According to ML-r2SCAN+rVV10 and r2SCAN, AgCdAlTe3 (C222) has a hole Frohlich coupling of 0.5.
At the ML-r2SCAN level, trigonal PbCdZnF6 (No. 163) shows a hole Frohlich coupling of 7.
According to ML-r2SCAN, orthorhombic SrBi2O4 (No. 63) has a hole Frohlich coupling of 2.8.
According to ML-r2SCAN, orthorhombic Sr4N2O (No. 63) has a hole Frohlich coupling of 3.
At the ML-r2SCAN level, orthorhombic MgBaTi2N4 (No. 64) shows a hole Frohlich coupling of 1.7.
At the ML-r2SCAN level, hexagonal MgGaO2 (No. 194) shows a hole Frohlich coupling of 2.5.
At the ML-r2SCAN level, monoclinic LiLaBi4SeO14 (No. 8) shows a hole Frohlich coupling of 5.
At the ML-r2SCAN level, Pr2SiO4(CN2) (P-1) shows a hole Frohlich coupling of 5.
According to ML-r2SCAN, orthorhombic RbV3O8 (No. 72) has a hole Frohlich coupling of 6.
According to ML-r2SCAN, orthorhombic cobalt phosphoselenide (No. 61) has a hole Frohlich coupling of 0.12.
According to ML-r2SCAN, Pr2GeO4(CN2) (P-1) has a hole Frohlich coupling of 5.
According to ML-r2SCAN, orthorhombic magnesium selenite (No. 62) has a hole Frohlich coupling of 4.
At the ML-r2SCAN level, tetragonal Zn3Cd2Te2S3 (No. 121) shows a hole Frohlich coupling of 0.9.
At the ML-r2SCAN level, orthorhombic calcium hydride (No. 62) shows a hole Frohlich coupling of 2.1.
At the ML-r2SCAN+U level, Na2NiO2 (Immm) shows a hole Frohlich coupling of 4.
According to ML-r2SCAN+rVV10 and r2SCAN, monoclinic Zr3Mo2W4S24 (No. 9) has a hole Frohlich coupling of 0.7.
According to ML-r2SCAN+rVV10 and r2SCAN, cubic Al2In2SnS4 (No. 205) has a hole Frohlich coupling of 1.1.
According to ML-r2SCAN, orthorhombic Ag2CdGeSe4 (No. 31) has a hole Frohlich coupling of 0.7.
According to ML-r2SCAN, monoclinic BaAlP2F (No. 14) has a hole Frohlich coupling of 1.7.
At the ML-r2SCAN level, triclinic Mg3HfO5 (No. 2) shows a hole Frohlich coupling of 5.
At the ML-r2SCAN level, orthorhombic ZnCdAg2Sb4O14 (No. 44) shows a hole Frohlich coupling of 3.
According to ML-r2SCAN, orthorhombic SrTeS3 (No. 38) has a hole Frohlich coupling of 1.7.
According to ML-r2SCAN, trigonal BaSi(InO3)2 (No. 150) has a hole Frohlich coupling of 8.
At the ML-r2SCAN level, RbNa2CuO2 (I4mm) shows a hole Frohlich coupling of 9.
At the ML-r2SCAN level, trigonal Mg3Cr6B12N8O27 (No. 156) shows a hole Frohlich coupling of 2.5.
According to ML-r2SCAN, monoclinic CuPo(CO3)2 (No. 11) has a hole Frohlich coupling of 5.
At the ML-r2SCAN level, YSF (P63/mmc) shows a hole Frohlich coupling of 2.4.
According to ML-r2SCAN+rVV10 and r2SCAN, tetragonal Al10Sn3Te20Pb3 (No. 111) has a hole Frohlich coupling of 1.3.
At the ML-r2SCAN+rVV10 and r2SCAN level, monoclinic SiOSe (No. 14) shows a hole Frohlich coupling of 1.7.
According to ML-r2SCAN+rVV10 and r2SCAN, monoclinic C14H12Cl3N5Os (No. 15) has a hole Frohlich coupling of 5.
According to ML-r2SCAN+rVV10 and r2SCAN, tetragonal bismuth thiophosphate (No. 142) has a hole Frohlich coupling of 2.9.
At the ML-r2SCAN level, monoclinic Ca2Mg5Ti8O22F2 (No. 12) shows a hole Frohlich coupling of 6.